- cesium potassium selenide (CsKSe) (#129): ML-r2SCAN+rVV10 (remark: without LO-TO splitting) highest Γ-point phonon frequency 141 cm^-1
- C₁₄H₁₀O₅ (#2): ML-DFT (r2SCAN) (remark: without LO-TO splitting) highest Γ-point phonon frequency 3226 cm^-1
- V2MoWF12 (P-31m): ML-r2SCAN+U (remark: without LO-TO splitting) highest Γ-point phonon frequency 622 cm^-1
- SrBa₂B₂Te₆ (#12): ML-r2SCAN+rVV10 (remark: without LO-TO splitting) highest Γ-point phonon frequency 636 cm^-1
- cobalt aluminum yttrium oxide (CoAl₂YO₆) (#57): ML-r2SCAN+U (remark: without LO-TO splitting) highest Γ-point phonon frequency 820 cm^-1
- SiPSe (#12): ML-r2SCAN+rVV10 (remark: without LO-TO splitting) highest Γ-point phonon frequency 537 cm^-1
- hafnium iridium boride (HfIr₃B) (#221): ML-DFT (r2SCAN) (remark: without LO-TO splitting) highest Γ-point phonon frequency 572 cm^-1
- zinc molybdenum ruthenium nitride (ZnMo₆Ru₃N₂) (#111): ML-DFT (r2SCAN) (remark: without LO-TO splitting) highest Γ-point phonon frequency 551 cm^-1
- zirconium ruthenium oxide (ZrRu₂O₆) (#136): ML-DFT (r2SCAN) (remark: without LO-TO splitting) highest Γ-point phonon frequency 751 cm^-1
- BaNaPS₄ (#62): ML-r2SCAN+rVV10 (remark: without LO-TO splitting) highest Γ-point phonon frequency 576 cm^-1
- yttrium nitride (Y₃N₂) (#71): ML-DFT (r2SCAN) (remark: without LO-TO splitting) highest Γ-point phonon frequency 441 cm^-1
- YNbO₄ (yttrium niobate) (#13): ML-DFT (r2SCAN) (remark: without LO-TO splitting) highest Γ-point phonon frequency 802 cm^-1
- ZrSrGe₃O₉ (#188): ML-DFT (r2SCAN) (remark: without LO-TO splitting) highest Γ-point phonon frequency 917 cm^-1
- strontium zirconium oxide (SrZr₂O₅) (#173): ML-r2SCANh (remark: without LO-TO splitting) highest Γ-point phonon frequency 767 cm^-1
- cesium thallium niobium fluoride (Cs₂TlNbF₆) (#166): ML-r2SCAN+U (remark: without LO-TO splitting) highest Γ-point phonon frequency 537 cm^-1
- Sn₄AsSe₃ (#166): ML-r2SCAN+rVV10 (remark: without LO-TO splitting) highest Γ-point phonon frequency 162 cm^-1
- Sr2PtSb2 (Cmc21): ML-DFT (r2SCAN) (remark: without LO-TO splitting) highest Γ-point phonon frequency 166 cm^-1
- tantalum niobium boride (TaNbB₂) (#31): ML-DFT (r2SCAN) (remark: without LO-TO splitting) highest Γ-point phonon frequency 697 cm^-1
- KBaTiNbO6 (R3m): ML-r2SCANh (remark: without LO-TO splitting) highest Γ-point phonon frequency 837 cm^-1
- BeAl2S4 (Fd-3m): ML-DFT (r2SCAN) (remark: without LO-TO splitting) highest Γ-point phonon frequency 557 cm^-1
- Ni₃U₂O₁₁Se (#12): ML-DFT (r2SCAN) (remark: without LO-TO splitting) highest Γ-point phonon frequency 886 cm^-1
- barium titanium oxide (Ba₃Ti₃O₈) (#2): ML-r2SCAN+U (remark: without LO-TO splitting) highest Γ-point phonon frequency 684 cm^-1
- GaZnON (#160): ML-r2SCAN+U (remark: without LO-TO splitting) highest Γ-point phonon frequency 669 cm^-1
- yttrium silver bismuth selenide (Y₂Ag₉BiSe₉) (#1): ML-r2SCAN+rVV10 (remark: without LO-TO splitting) highest Γ-point phonon frequency 214 cm^-1